ML-r2SCAN+rVV10 predicts that amorphous AsTeS (atomic ratio As:Te:S = 12:71:17) (remark: a learned potential made the glass) has a density ρ of 5.20 g/cm3.
ML-r2SCAN+rVV10 gives amorphous Ba20Ta8.1Y7.7La4.9O59.3 (remark: a learned potential made the glass) a density ρ of 5.99 g/cm3.
ML-r2SCAN+rVV10 gives amorphous SiSbTeS (atomic ratio Si:Sb:Te:S = 7:10:68:15) (remark: a learned potential made the glass) a density ρ of 5.12 g/cm3.
ML-r2SCAN+rVV10 predicts that amorphous AlS (remark: a learned potential made the glass) has a density ρ of 2.87 g/cm3.
ML-r2SCAN+rVV10 predicts that amorphous Sc35.77Sr4.07Zr0.81O59.35 (remark: a learned potential made the glass) has a density ρ of 3.93 g/cm3.
ML-r2SCAN+rVV10 gives amorphous Ta11.6Zr10.4Ti9.4O68.6 (remark: a learned potential made the glass) a density ρ of 6.08 g/cm3.
ML-r2SCAN+rVV10 predicts that amorphous S86Zn14 oxide (remark: a learned potential made the glass) has a density ρ of 3.01 g/cm3.
ML-r2SCAN+rVV10 gives amorphous Al17.9La15.4Ca8.3O58.3 (remark: a learned potential made the glass) a density ρ of 4.48 g/cm3.
ML-r²SCAN gives amorphous FeWB (atomic ratio Fe:W:B = 44:34:22) (remark: a learned potential made the glass) a density ρ of 12.53 g/cm3.
ML-r2SCAN+rVV10 predicts that amorphous Si68In32 oxide (remark: a learned potential made the glass) has a density ρ of 3.58 g/cm3.
ML-r2SCAN+rVV10 gives amorphous Ga46Al26In20Hf8 oxide (remark: a learned potential made the glass) a density ρ of 5.54 g/cm3.
ML-r2SCAN+rVV10 predicts that amorphous Sn52Hf40Sr8 oxide (remark: a learned potential made the glass) has a density ρ of 7.49 g/cm3.
ML-r2SCAN+rVV10 predicts that amorphous Si22.8Sr15.8O61.4 (remark: a learned potential made the glass) has a density ρ of 3.39 g/cm3.
ML-r2SCAN+rVV10 gives amorphous Zr15.7Ti12.3Si5.3O66.7 (remark: a learned potential made the glass) a density ρ of 4.41 g/cm3.
ML-r2SCAN+rVV10 gives amorphous GaGeSe (atomic ratio Ga:Ge:Se = 24:9:67) (remark: a learned potential made the glass) a density ρ of 4.50 g/cm3.
ML-r2SCAN+rVV10 predicts that amorphous Ti23.6Sc11.6O64.7 (remark: a learned potential made the glass) has a density ρ of 3.92 g/cm3.
ML-r2SCAN+rVV10 predicts that amorphous Hf–Si–O–N (21 at.% Hf, 17.9 at.% Si, 27.5 at.% O and 33.6 at.% N) (remark: a learned potential made the glass) has a density ρ of 6.99 g/cm3.
ML-r2SCAN+rVV10 predicts that amorphous Si59N18Al17Na6 oxide (remark: a learned potential made the glass) has a density ρ of 2.51 g/cm3.
ML-r2SCAN+rVV10 gives amorphous BiAsSe (atomic ratio Bi:As:Se = 12:12:76) (remark: a learned potential made the glass) a density ρ of 4.81 g/cm3.
ML-r2SCAN+rVV10 gives amorphous AsSbTe (atomic ratio As:Sb:Te = 54:33:13) (remark: a learned potential made the glass) a density ρ of 5.63 g/cm3.
ML-r²SCAN gives amorphous CoP (atomic ratio Co:P = 92:8) (remark: a learned potential made the glass) a density ρ of 8.60 g/cm3.
ML-r²SCAN gives amorphous AlPN (atomic ratio Al:P:N = 10:56:34) (remark: a learned potential made the glass) a density ρ of 3.14 g/cm3.
ML-r2SCAN+rVV10 predicts that amorphous Si28.6Y3.5Sr2.8O65.2 (remark: a learned potential made the glass) has a density ρ of 2.74 g/cm3.
ML-r2SCAN+rVV10 gives amorphous Si21Ti12.3O66.7 (remark: a learned potential made the glass) a density ρ of 2.64 g/cm3.